Surrogate-model predictions

- Sn(100) on a FeSi-type CoSi(001) substrate: surrogate r2SCAN+rVV10 (remark: this method has passed no lab check, and failed one on pairs that react) work of separation 1.82 J/m²
- MoP(0001) with a Mo5Si3(110) overlayer: surrogate r2SCAN+rVV10 work of separation 4.76 J/m²
- HfRu(100) with a PdCoO2(01-12) overlayer: surrogate r2SCAN+rVV10 work of separation 4.52 J/m²
- Ba2Nb5O9(001) with a Ti(10-11) overlayer: surrogate r2SCAN+rVV10 work of separation 2.99 J/m²